Estimated by a model fitted to DFT

| formula | method | remark | result |
|---|---|---|---|
| rhombohedral bismuth(01-12)/tetragonal lead chlorofluoride (001) interface | ML-estimated r²SCAN+rVV10 | this method failed a lab check: work of separation | work of separation (WoS) 0.22 J/m² |
| MgCu2-type ZrW2(110)/α-GaF3(01-12) interface | ML-estimated r²SCAN+rVV10 | this method failed a lab check: work of separation | work of separation (WoS) 2.02 J/m² |
| film of AgMg(110) on hafnium monosilicide (210) (FeB type) | ML-estimated r²SCAN+rVV10 | this method has passed no lab check, and failed one on pairs that react | interfacial cleavage energy 2.14 J/m² |
| I-4 Cu2ZnSnSe4(100) on F-43m AlAs(100) | ML-estimated r²SCAN+rVV10 | - | work of separation (WoS) 2.25 J/m² |
| hexagonal scandium monotelluride (10-10)/β-Li3Sb(111) interface | ML-estimated r²SCAN+rVV10 | this method failed a lab check: work of separation | work of separation (WoS) 0.32 J/m² |
| tetragonal Hf5Te4(110)/B2 PrCd(100) interface | ML-estimated r²SCAN+rVV10 | - | work of separation (WoS) 1.58 J/m² |
| L12 ScRh3(111)/cubic rubidium selenide (111) interface | ML-estimated r²SCAN+rVV10 | this method failed a lab check: work of separation | work of separation (WoS) 0.86 J/m² |
| film of calcium(111) on tantalum pentoxide (100) (B-type pentoxide type) | ML-estimated r²SCAN+rVV10 | this method failed a lab check: a work of adhesion's change between two substrates | interfacial cleavage energy 1.82 J/m² |
| Fm-3m NbC(100) on P63mc InN(10-10) | ML-estimated r²SCAN+rVV10 | this method failed a lab check: work of separation | work of separation (WoS) 1.8 J/m² |
| Re(0001) on Sr-ended SrHfO3(101) (orthorhombic perovskite structure) | ML-estimated r²SCAN+rVV10 | this method failed a lab check: a work of adhesion's change between two substrates | interfacial cleavage energy 1 J/m² |
| cubic calcium(111)/trigonal calcium iodide (0001) interface | ML-estimated r²SCAN+rVV10 | this method failed a lab check: work of separation | work of separation (WoS) 0.19 J/m² |
| antifluorite dirhodium phosphide (110)/orthorhombic scandium monogermanide (111) interface | ML-estimated r²SCAN+rVV10 | - | work of separation (WoS) 2.63 J/m² |
| Be(0001) on MgO(001) (rock salt structure) | ML-estimated r²SCAN+rVV10 | this method failed a lab check: a work of adhesion's change between two substrates | interfacial cleavage energy 0.66 J/m² |
| cubic scandium monosulfide (100)/half-Heusler HoNiSb(110) interface | ML-estimated r²SCAN+rVV10 | this method failed a lab check: work of separation | work of separation (WoS) 1.25 J/m² |
| P63/mmc Ti3Al(10-10) on R-3m MgB9N(0001) | ML-estimated r²SCAN+rVV10 | this method failed a lab check: work of separation | work of separation (WoS) 4.48 J/m² |
| tetragonal TiGa3(101)/tetragonal dititanium nitride (110) interface | ML-estimated r²SCAN+rVV10 | - | work of separation (WoS) 3.85 J/m² |
| cubic SrTl(100)/trigonal lanthanum oxide (0001) interface | ML-estimated r²SCAN+rVV10 | this method failed a lab check: work of separation | work of separation (WoS) 0.77 J/m² |
| F-43m ZnTe(111)B on R-3m La2GeI2(0001) | ML-estimated r²SCAN+rVV10 | - | work of separation (WoS) 0.19 J/m² |
| film of aluminum(111) on calcium tungstate (112) (scheelite type) | ML-estimated r²SCAN+rVV10 | this method failed a lab check: a work of adhesion's change between two substrates | interfacial cleavage energy 0.65 J/m² |
| Im-3m Na(100) on Fm-3m MnS(100) | ML-estimated r²SCAN+rVV10 | this method failed a lab check: work of separation | work of separation (WoS) 0.63 J/m² |
| P4/mbm Ta3B2(100) on Cmcm CaTi2O4(010) | ML-estimated r²SCAN+rVV10 | - | work of separation (WoS) 3.24 J/m² |
| P4/mbm Hf3Ge2(110) on P3121 AlPO4(10-10) | ML-estimated r²SCAN+rVV10 | this method failed a lab check: work of separation | work of separation (WoS) 1.61 J/m² |
| 3C-Ag(100)/hexagonal scandium monotelluride (10-11) interface | ML-estimated r²SCAN+rVV10 | - | work of separation (WoS) 1.65 J/m² |
| simple cubic polonium(100)/cubic tantalum nitride (100) interface | ML-estimated r²SCAN+rVV10 | - | work of separation (WoS) 1.17 J/m² |